Values estimated by a neural network for known or invented materials (not first-principles results):

Calculations on Al0.625Ga0.375P/Al0.375Ga0.625As0.4375P0.5625 on GaAs(001) with ML-HSE06 with spin–orbit coupling (remark: this method failed a lab check) yield a band offset VBM(Al0.625Ga0.375P) − VBM(Al0.375Ga0.625As0.4375P0.5625) of -0.29 eV.
Calculations on the GaAs0.375P0.5Sb0.125–Ga0.3125Al0.6875P heterointerface, (001) orientation, at the in-plane lattice constant of GaAs with ML-HSE06 with spin–orbit coupling (remark: this method failed a lab check) yield a band offset VBM(GaAs0.375P0.5Sb0.125) − VBM(Al0.6875Ga0.3125P) of 0.71 eV.
Calculations on Si/Si0.9375Ge0.0625 on GaAs(001) with ML-HSE06 with spin–orbit coupling (remark: this method failed a lab check) yield a band offset VBM(Si) − VBM(Si0.9375Ge0.0625) of -0.03 eV.
With ML-HSE06 with spin–orbit coupling, we obtain for Hg0.5Mg0.5Se/MgSe0.625Te0.375 on ZnTe(001) (remark: this method failed a lab check) a band offset VBM(Hg0.5Mg0.5Se) − VBM(MgSe0.625Te0.375) of 0.00 eV.
With ML-HSE06 with spin–orbit coupling, we obtain for the GaSb0.75As0.25–MgTe0.0625Se0.9375 heterointerface, (001) orientation, at the in-plane lattice constant of AlAs0.9375Sb0.0625 (remark: this method failed a lab check) a band offset VBM(GaAs0.25Sb0.75) − VBM(MgSe0.9375Te0.0625) of 2.24 eV.
With ML-HSE06 with spin–orbit coupling, we obtain for In0.5Al0.5As/In0.5Al0.5As0.625Sb0.375 on InP(001) (remark: this method failed a lab check) a band offset VBM(In0.5Al0.5As) − VBM(In0.5Al0.5As0.625Sb0.375) of -0.54 eV.
With ML-HSE06 with spin–orbit coupling, we obtain for the CdSe0.625S0.375–Ga0.125In0.875As heterointerface, (110) orientation, at the in-plane lattice constant of InAs0.4375P0.5625 (remark: this method failed a lab check) a band offset VBM(CdS0.375Se0.625) − VBM(In0.875Ga0.125As) of -1.01 eV.
Calculations on the AlP0.5As0.5–Al0.375Ga0.625As0.25P0.75 heterointerface, (001) orientation, at the in-plane lattice constant of InP with ML-HSE06 with spin–orbit coupling (remark: this method failed a lab check) yield a band offset VBM(AlAs0.5P0.5) − VBM(Al0.375Ga0.625As0.25P0.75) of -0.30 eV.
Calculations on the Al0.9375Ga0.0625As0.375Sb0.625–GaSb heterointerface, (001) orientation, at the in-plane lattice constant of In0.375Al0.625As with ML-HSE06 with spin–orbit coupling (remark: this method failed a lab check) yield a band offset VBM(Al0.9375Ga0.0625As0.375Sb0.625) − VBM(GaSb) of -0.77 eV.
Calculations on the Cd0.1875Mg0.8125S0.6875Te0.3125–GaAs0.3125P0.4375Sb0.25 heterointerface, (001) orientation, at the in-plane lattice constant of In0.625Al0.375As with ML-HSE06 with spin–orbit coupling (remark: this method failed a lab check) yield a band offset VBM(Cd0.1875Mg0.8125S0.6875Te0.3125) − VBM(GaAs0.3125P0.4375Sb0.25) of -1.26 eV.
Calculations on the Ge0.84375Si0.15625–Ge heterointerface, (001) orientation, at the in-plane lattice constant of Si0.875Ge0.125 with ML-HSE06 with spin–orbit coupling (remark: this method failed a lab check) yield a band offset VBM(Si0.15625Ge0.84375) − VBM(Ge) of -0.17 eV.
With ML-HSE06 with spin–orbit coupling, we obtain for the Cd0.375Zn0.625Se–Al0.375Ga0.625As0.75P0.25 heterointerface, (001) orientation, at the in-plane lattice constant of GaAs (remark: this method failed a lab check) a band offset VBM(Zn0.625Cd0.375Se) − VBM(Al0.375Ga0.625As0.75P0.25) of -0.54 eV.